# Machine-learning estimates for known or invented materials

Fe2ZrInO in P4/mmm by ML-DFT (r2SCAN) → interband ε2 (3 eV) 13.8
Ta5Fe10Si3 in Cm by ML-DFT (r2SCAN) → interband ε2 (3 eV) 18.6
Ti40Ga6Fe5Cu9 in P42/n by ML-DFT (r2SCAN) → interband ε2 (3 eV) 16.3
Al6ReIrAu3 in R3m by ML-DFT (r2SCAN) → interband ε2 (3 eV) 13.4
DyGaSn in P63/mmc by ML-DFT (r2SCAN) → interband ε2 (3 eV) 19.1
SiNi5In7 in Imm2 by ML-DFT (r2SCAN) → interband ε2 (3 eV) 16.9
EuMgAg3SF6 in Pmm2 by ML-DFT (r2SCAN) → interband ε2 (3 eV) 0.558
LaCu2Ag in Cmcm by ML-DFT (r2SCAN) → interband ε2 (3 eV) 9.4
PtTeSe4 in C2/m by ML-r2SCAN+rVV10 → interband ε2 (3 eV) 23.3
SrFe31 in Fm-3m by ML-DFT (r2SCAN) → interband ε2 (3 eV) 14.8
Mg2Ni4ZnSb3 in P-4m2 by ML-DFT (r2SCAN) → interband ε2 (3 eV) 10.2
ScHfRh in P4/nmm by ML-DFT (r2SCAN) → interband ε2 (3 eV) 12.5